Properties predicted by machine learning for possibly hypothetical materials (not simulated directly).

Zr₃Cu₄Si₂ on AlGaN₂(0001) by ML-r2SCAN with HSE06 band edges (remark: this method failed a lab check) -> Schottky barrier height for electrons 1.13 eV
Hf(0001) coating on Si₂N₂O(110) by ML-r2SCAN+rVV10 (remark: this method failed a lab check) -> interface separation energy 2.87 J/m²
NiAl(110) contact to 1L HfSe₂ by ML-r2SCAN+rVV10 -> unrelaxed work of adhesion 0.50 J/m²
Fe(110) coating on YAlO₃(100) by ML-r2SCAN+rVV10 (remark: this method failed a lab check) -> interface separation energy 1.74 J/m²
Cu₃Ge₆Nb₂Zr (space group P4/nmm) by ML-r2SCAN, quasi-harmonic to first order -> r²SCAN orientation-averaged coefficient of linear thermal expansion at 300 K 10.8 ppm/°C
CdIn2SnO6 (space group R3) by ML-r2SCAN+U -> electronic part of the relative permittivity (εel) 4.40
Hf2ZrTa2Nb3N9 (space group P2/m) by ML-r2SCAN, quasi-harmonic to first order -> r²SCAN orientation-averaged coefficient of linear thermal expansion at 300 K 6.3 ppm/°C
HoHf2Ge2 (space group I4/mmm), (101) surface by ML-DFT-r2SCAN -> E_vac − EF 3.71 eV
(011̄2)-oriented Cu₄Ge₆P₆Pb surface (space group R3̄) by ML-DFT-PBEsol -> specific surface energy 0.80 J/m²
MoNZr (space group R3) by ML-DFT-r2SCAN -> modulus of elasticity in shear 132 GPa
amorphous W oxynitride with 42% N by ML-r2SCAN+rVV10 (remark: a learned potential made the glass) -> energy of formation ΔEf -1.50 eV atom⁻¹
(010)-oriented F₆InTa surface (space group P2/c), from the bulk band edges by ML-DFT-HSE06 -> ionisation energy 7.17 eV
WSi₂ on CdS(0001̄) by ML-DFT-r2SCAN -> interface energy 1.79 J/m²
CoNi₂Zr₈ (space group I4/mmm) by ML-DFT-r2SCAN -> plasma energy ħω_p 2.79 eV
a-GeO₂ deposited on AlGaAs₂ by ML-r2SCAN with hybrid band edges (remark: a learned potential made the glass; this method failed a lab check) -> CBO (GeO₂ minus AlGaAs₂) 0.19 eV
RuGa₂(010)/CuInSe₂(101) heterojunction by ML-r2SCAN+rVV10 with HSE06 band edges -> valence-band offset (RuGa₂ minus CuInSe₂) 0.85 eV
carborundum (SiC) (space group F4̄3m), Na at an interstitial site, growth conditions most conducive to defect formation by ML-r2SCAN with HSE06 band edges (remark: further charges may be stable) -> defect formation energy with EF halfway between the VBM and CBM 5.87 eV
SrWO₄(101)/Ba₂ZnN₂(101) by ML-r2SCAN+rVV10 (remark: this method failed a lab check) -> work of separation per unit area 1.15 J/m²
C16H22Br2Hf2 (space group P-1) by ML-r2SCAN+rVV10 -> effective mass (holes) 5.5 m₀
Rh(111) contact to 1L SnO by ML-r2SCAN+rVV10 -> unrelaxed work of adhesion 2.33 J/m²
(111)-oriented Au₂InTh surface (space group Fm3̄m) by ML-DFT-r2SCAN -> specific surface energy 1.05 J/m²
S₇Sb₂TeTl₂ (space group P2₁/c) by ML-DFT-HSE06 -> electronic part of the relative permittivity (εel) 7.64
CuSn2N3 (space group Cmc21) by ML-r2SCANh -> estimated VBM–CBM gap 0.12 eV
CaGaB (space group P4/nmm), (001) surface by ML-DFT-r2SCAN -> E_vac − EF 2.67 eV